Surrogate-model predictions

## Pm$\bar{3}$n Nb$_{3}$Sn(100)/P2$_{1}$ HfZrO$_{4}$(001) [ferroelectric hafnia (100)] junction
ML-estimated r²SCAN+rVV10 results
remark: this method failed a lab check: work of separation
work of separation W$_{sep}$: 2.43 J m⁻²

## CuAu(101) on CoSi2(110) (fluorite structure)
ML-estimated r²SCAN+rVV10 results
remark: this method has passed no lab check, and failed one on pairs that react
work of separation W$_{sep}$: 2.65 J m⁻²

## Pmmn TaNi$_{3}$(010)/P4/mmm NbIr(110) junction
ML-estimated r²SCAN+rVV10 results
work of separation W$_{sep}$: 5.05 J m⁻²

## P6$_{3}$/mmc Zr(0001)/P$\bar{4}$2$_{1}$c Pd$_{4}$S(100) junction
ML-estimated r²SCAN+rVV10 results
work of separation W$_{sep}$: 4.74 J m⁻²